Machine-learning estimates, not calculations

With surrogate HSE06, we obtain for the Sn_Hf substitutional defect in the first coordination shell of the Lu_Hf substitutional defect in monoclinic HfO2 (P21/c) (remark: shallow levels aren't counted) a 0/-1 level, VBM-referenced of 0.58 eV.